To the reader: each result here is what a machine-learned model estimates the named functional would give, not a calculation or measurement. Some random noise has been added.

Note on one vanadium atom in an interstitial position at the plane of contact between Nb2Se3 and Si(110) (remark: an idealized interface): segregation energy (negative when the best interface site is more stable than a site inside the semiconductor) with estimated r2SCAN is -1.76 eV.
When chromium at an interstitial site at the buried interface of a-HfSiO4-covered Si(100) (remark: an idealized interface; a learned potential made the glass) is treated with estimated r2SCAN, the segregation energy (final minus initial energy as the dopant leaves the semiconductor interior for the best interface site) is -0.18 eV.
Q: What is the estimated r2SCAN segregation energy (energy change on moving the dopant from inside the semiconductor to its most stable interface site) for CaGe on Si(110) with a substitutional tin atom at the interface (remark: an idealized interface)? A: about -0.8 eV.
We report the estimated r2SCAN interface segregation energy (lowest-energy interface site minus semiconductor bulk site) for one tungsten atom in an interstitial position at the Ge(100) face beneath a layer of Y2Au (remark: an idealized interface) as -2.5 eV.
What does estimated r2SCAN give for the minimum segregation energy (interface minus semiconductor interior, at the most favourable site) of an interface between a-Ga0.9Al0.1O1.5 and Si(100) containing a single zinc interstitial (remark: an idealized interface; a learned potential made the glass)? -1.5 eV.
Within estimated r2SCAN, the dopant segregation energy for the carbon interstitial at the interface between Y5Ge3 and Si(111) (remark: an idealized interface) comes to about -3.20 eV.
Method: estimated r2SCAN; property: segregation energy (energy change on moving the dopant from inside the semiconductor to its most stable interface site); structure: an extra palladium atom between lattice sites at the plane of contact between Pt2Ge (Fe2P type) and Si(111) (remark: an idealized interface); value: about -1.5 eV.
Estimated r2SCAN | phosphorus occupying one Ge site at the junction of GdSi and Ge(100) (remark: an idealized interface) | solute segregation energy (energy with the dopant at its preferred interface site less that with it in the semiconductor) | -3.1 eV
In the case of interstitial iron at an interface site in the Pt3In (relaxed from COD 9009698)/Si(110) stack (remark: an idealized interface), the energy of segregation (dopant at the optimal interface site minus dopant in the semiconductor) from estimated r2SCAN is -1.8 eV.
With the estimated r2SCAN functional, the segregation energy per dopant atom for the Re2P/Si(100) interface with the F_i defect (remark: an idealized interface) works out to about -1.90 eV.
The estimated r2SCAN bulk-to-interface transfer energy (dopant energy at the best interface site minus that in the semiconductor) for one cobalt atom in an interstitial position located at the Si(100)/Rh (fcc) boundary (remark: an idealized interface) is -1.9 eV.
Here the best-site segregation energy for the In_Si substitutional defect sitting between the VGe2 film and the Si(111) surface (remark: an idealized interface) is given by estimated r2SCAN as -1.2 eV.
System: sulfur on the Si sublattice placed at the Y3Si5 (AlB2 type with ordered vacancies)-on-SiGe(110) interface (remark: an idealized interface); functional: estimated r2SCAN; solute segregation energy (energy with the dopant at its preferred interface site less that with it in the semiconductor): -3.86 eV.
